Approximate values from a learned model for known or invented materials:

When Mo2SeO3 [P6_3/mmc, No. 194] is calculated with ML-r²SCAN+D4, the Tr(κ_L)/3 of the isotopically pure material at 300 K (BTE, r2SCAN functional) is 56 W/m·K.
When CsGa3Te4 [Pbam, No. 55] (T = 300 K) is calculated with ML-r²SCAN+rVV10, the k_L (no isotope scattering) is 0.85 W/m·K.
We ran an ML model of a learned potential on germanium-selenium glass (22 at.% Ge and 78 at.% Se) and found that its ρ_mass is 3.93 g/cm3.
When Mg3Nb2O8 [C2/c, No. 15] is calculated with ML-r2SCAN, the K_0 is 117 GPa.